Machine-learning estimates for real and hypothetical materials (not simulated directly)

We ran ML-r²SCAN on La2Pt2In (P4/mbm, No. 127) and found that its unscreened Drude plasma energy is 3.8 eV. We ran ML-r²SCAN on Ca2Pt4Al3 (Cmce) and found that its unscreened Drude plasma energy is 3.7 eV. We ran ML-r²SCAN on Mg2Al8Zn (I4/mmm) and found that its unscreened Drude plasma energy is 9.1 eV. We ran ML-r²SCAN on Fe5Pt6Ge (Immm, No. 71) and found that its unscreened Drude plasma energy is 4.9 eV. We ran ML-r²SCAN on Sc6V6Sb3Se11 (P2) and found that its unscreened Drude plasma energy is 1.4 eV. When AgZn3 (I4/mmm, No. 139) is calculated with ML-r²SCAN, the unscreened Drude plasma energy is 8.9 eV. When Zr2Al10GaAgRh8 (P-6m2, No. 187) is calculated with ML-r²SCAN, the unscreened Drude plasma energy is 3.7 eV. We ran ML-r²SCAN on Y3Au2In (P4/mmm) and found that its unscreened Drude plasma energy is 4.3 eV. When CaRuAlAs (P-3m1, No. 164) is calculated with ML-r²SCAN, the unscreened Drude plasma energy is 4.0 eV. When CsLa4Al6AgPd2 (C2/m, No. 12) is calculated with ML-r²SCAN, the unscreened Drude plasma energy is 2.5 eV. When LaMgRhFe (F-43m, No. 216) is calculated with ML-r²SCAN, the unscreened Drude plasma energy is 2.8 eV. When La2Co3As4 (P-4m2, No. 115) is calculated with ML-r²SCAN, the unscreened Drude plasma energy is 3.2 eV. When HfRh4Cu2Ge (P4/mmm, No. 123) is calculated with ML-r²SCAN, the unscreened Drude plasma energy is 3.8 eV. When LaMo2 (Fd-3m, No. 227) is calculated with ML-r²SCAN, the unscreened Drude plasma energy is 4.8 eV. When Mn3FeCu4Au7 (P4/mmm, No. 123) is calculated with ML-r²SCAN, the unscreened Drude plasma energy is 6.3 eV. We ran ML-r²SCAN on Sc4AsN2S (P2/m, No. 10) and found that its unscreened Drude plasma energy is 3.7 eV.